| Formula | Symmetry | Method | Estimated E_gap [eV] |
|---|---|---|---|
| KGeN | P1 | ML-r²SCAN | 0.85 |